Estimates from a network trained on simulations for known or invented materials (not simulated directly)

Within ML-r2SCAN+rVV10, monolayer GaSe on IrO2(110) is found to have an unrelaxed W_sep of 0.42 J m-2.
Within ML-r2SCAN+rVV10, the Au(111)/1L-HfS2 junction is found to have an unrelaxed W_sep of 0.53 J m-2.
Within ML-r2SCAN+rVV10, the Bi(01-12)/1L-Sb2Te3 junction is found to have an unrelaxed W_sep of 0.36 J m-2.
monolayer HfSe2 on Re(0001) was studied in ML-r2SCAN+rVV10, where its unrelaxed W_sep equals 1.24 J m-2.
Within ML-r2SCAN+rVV10, the Td-WTe2/1L-PtTe2 junction is found to have an unrelaxed W_sep of 0.27 J m-2.
the ZrN(100)/1L-Sb2Te3 junction was studied in ML-r2SCAN+rVV10, where its unrelaxed W_sep equals 1.27 J m-2.
the Co(0001)/1L-PtSe2 junction was studied in ML-r2SCAN+rVV10, where its unrelaxed W_sep equals 1.48 J m-2.
the Td-WTe2/1L-PtSe2 junction was studied in ML-r2SCAN+rVV10, where its unrelaxed W_sep equals 0.27 J m-2.
monolayer GeS on As(0001) was studied in ML-r2SCAN+rVV10, where its unrelaxed W_sep equals 0.32 J m-2.
Within ML-r2SCAN+rVV10, the HfTe2/1L-ZrSe2 junction is found to have an unrelaxed W_sep of 0.24 J m-2.
Within ML-r2SCAN+rVV10, the Bi(0001)/1L-arsenene junction is found to have an unrelaxed W_sep of 0.30 J m-2.
the Ru(0001)/1L-Bi2Te3 junction was studied in ML-r2SCAN+rVV10, where its unrelaxed W_sep equals 1.90 J m-2.
monolayer PbI2 on ZrSiSe was studied in ML-r2SCAN+rVV10, where its unrelaxed W_sep equals 0.21 J m-2.
Within ML-r2SCAN+rVV10, the Os(0001)/1L-Bi2Se3 junction is found to have an unrelaxed W_sep of 2.55 J m-2.
Within ML-r2SCAN+rVV10, monolayer GeSe on Ru(0001) is found to have an unrelaxed W_sep of 2.51 J m-2.
the CoSi2(111)/1L-WS2 junction was studied in ML-r2SCAN+rVV10, where its unrelaxed W_sep equals 0.36 J m-2.